Surrogate-model predictions

[ML-estimated r2SCAN+rVV10] P63/mmc Sm(0001) with a P3121 IrGe4(10-11) overlayer: work of separation = 2.97 J/m²
[ML-estimated r2SCAN+rVV10] P63/mmc AlTi4N3(0001) on Fm-3m Al(111): work of separation = 3.98 J/m²
[ML-estimated r2SCAN+rVV10] F-43m ZnTe(100) with a F-43m ScPtSb(110) overlayer: work of separation = 0.97 J/m²
[ML-estimated r2SCAN+rVV10] I4/mmm Y2BiO2(001) with a P63/mcm Hf5Si3(10-10) overlayer: work of separation = 2.66 J/m²
[ML-estimated r2SCAN+rVV10] Fd-3m ZrW2(100) with a Cmcm ZrSi(010) overlayer: work of separation = 4.45 J/m²
[ML-estimated r2SCAN+rVV10] Pmc21 InGaN2(010) [wurtzite (10-10)] with an I4/mmm Bi2O2Se(112) overlayer: work of separation = 1.77 J/m²
[ML-estimated r2SCAN+rVV10] Pm-3m TmAu(100) with a Fd-3m PrMg2(110) overlayer: work of separation = 2.45 J/m²
[ML-estimated r2SCAN+rVV10] CuAu(101) deposited on Ta-ended ε-TaN-structured TaN(0001) (remark: this method has passed no lab check, and failed one on pairs that react): work of separation = 4.52 J/m²
[ML-estimated r2SCAN+rVV10] P42/mnm SnO2(100) with an Im-3m W(111) overlayer (remark: this method failed a lab check: work of separation): work of separation = 3.12 J/m²
[ML-estimated r2SCAN+rVV10] Rh(111) deposited on SrF2(111) (remark: this method failed a lab check: a work of adhesion's change between two substrates): work of separation = 0.64 J/m²
[ML-estimated r2SCAN+rVV10] Pnma IrGe(101) on P-62m CaAgAs(10-10) (remark: this method failed a lab check: work of separation): work of separation = 2.12 J/m²
[ML-estimated r2SCAN+rVV10] I4/mmm Bi2O2Te(101) with a Pm-3m ThTe(100) overlayer (remark: this method failed a lab check: work of separation): work of separation = 3.57 J/m²
[ML-estimated r2SCAN+rVV10] CoAl(110) deposited on β-gallia-structured Ga2O3(100) (remark: this method failed a lab check: a work of adhesion's change between two substrates): work of separation = 0.87 J/m²
[ML-estimated r2SCAN+rVV10] P41212 Ti5Si4(001) with a Pm-3m PrCd(111) overlayer: work of separation = 2.62 J/m²